# A fitted model's guesses for possibly hypothetical materials (not first-principles results)

ML-r2SCAN+rVV10 with HSE06 band edges run on tetragonal Ba2SnO4 (001) deposited on tetragonal BaMoO4 (001) finished: ΔE_v (Ba2SnO4 relative to BaMoO4) = 1.75 eV
ML-r2SCAN meta-GGA run on platinum in gold at 800 K finished: intergranular segregation free energy = -0.06 eV
ML-HSE06 + spin-orbit coupling run on junction between In0.875Ga0.125As0.125P0.875 and In0.5Al0.5As0.25P0.75, coherently strained to (001)-oriented InP (remark: this method failed a lab check) finished: ΔE_v (In0.875Ga0.125As0.125P0.875 relative to In0.5Al0.5As0.25P0.75) = 0.10 eV
an ML model of a dielectric-dependent hybrid + spin-orbit coupling run on junction between β-AlGaO3 and β-Al0.25In0.25Ga1.5O3, coherently strained to (−201)-oriented β-Al0.75Ga1.25O3 (remark: this method failed a lab check) finished: ΔE_v (β-AlGaO3 relative to β-Al0.25In0.25Ga1.5O3) = -0.38 eV
ML-r2SCAN+rVV10 run on cubic VN (100) on cubic CaF2 (110), lattice match 2 (remark: this method failed a lab check) finished: work of interfacial separation = 0.65 J m⁻²
ML-r2SCAN+rVV10 with HSE06 band edges run on P-3m1 SrMg2Sb2(0001) on F-43m AlAs(110) finished: ΔE_v (SrMg2Sb2 relative to AlAs) = 0.59 eV
ML-HSE06 hybrid DFT run on ordered Ba0.125Ca0.875F2 in No. 225 finished: estimated bandgap energy = 9.00 eV
ML-DFT (PBEsol) run on Y4GaThS4 (001) surface in No. 87 finished: workfunction = 2.85 eV
ML-r2SCAN on a learned potential's paths run on Rb5KO3 in P2/m, O migration by the vacancy mechanism, charge: -2, path: the easiest finished: migration energy = 0.91 eV
ML-r2SCAN+rVV10 run on V2AgS4 homobilayer (remark: this method failed a lab check) finished: interlayer separation energy = 0.438 J m⁻²
ML-r2SCAN+rVV10 run on LiAlSiTe4 in No. 82 finished: electron band mass = 0.57 m0
ML-r2SCAN+rVV10 run on Au2S homobilayer (remark: this method failed a lab check) finished: interlayer separation energy = 0.357 J m⁻²